Formula	Space group	Functional	ε_2 at 3 eV excluding the intraband (Drude) term
Hf5As2Sb4	R-3m	ML-r²SCAN+rVV10	14.8
double perovskite Ba2DyReO6	-	ML-r²SCAN	0.392
Nb2In3SiNi3	P2/m	ML-r²SCAN	17.6
Y3Sc3Ti3Ga3Pt2	Cmcm	ML-r²SCAN	10.2
SnAuIn5	P4/mmm	ML-r²SCAN	7.63
La16Ag12PtAu3	Amm2	ML-r²SCAN	6.77
Sr2NdAg3TeMo	R-3m	ML-r²SCAN	9.4
Sr2NiAl3	Pmm2	ML-r²SCAN	7.13
MgHf6Se2	P-62m	ML-r²SCAN	14.2
LuPdSi	P63mc	ML-r²SCAN	10.1
Cu3Bi2SbPtRh2	R3m	ML-r²SCAN	12.8
Th2Mn2Co15	R-3m	ML-r²SCAN	17.0
BaIr2Ga6Al3	P6/mmm	ML-r²SCAN	20.0
Pt5InBi	P4/mmm	ML-r²SCAN	12.2
La2Pd3Ga5	Ibam	ML-r²SCAN	10.4
Ag6Te5Pd3Pt	C2/m	ML-r²SCAN	10.3
Zn4In	Imma	ML-r²SCAN	6.28
Ti10C3Sb4	I4/mmm	ML-r²SCAN	13.8
Y2Al5CoCuGe3	P-6m2	ML-r²SCAN	21.3
SbNiAl	P-62m	ML-r²SCAN	19.2
Si6Ni6Ir2Rh	Cccm	ML-r²SCAN	13.3
Al4BiPSe2	P2/m	ML-r²SCAN	9.2
Cu2AgIn3	P4/mmm	ML-r²SCAN	7.10
MgRh3	P63/mmc	ML-r²SCAN	14.3
GaCu3C2Se6	P-42m	ML-r²SCAN	4.43
YFeCoB2	I-4m2	ML-r²SCAN	10.0
Ca2Pd2Al	Immm	ML-r²SCAN	5.73
Li5Zr4Ag	P4/mmm	ML-r²SCAN	9.4
Ca12Lu4AuS9O2	Cmcm	ML-r²SCAN	2.12
Ni5ZnPd4	P4/mmm	ML-r²SCAN	9.9
SrY4Te5	C2/m	ML-r²SCAN	2.02
ScRhCuAu	Pmmm	ML-r²SCAN	19.5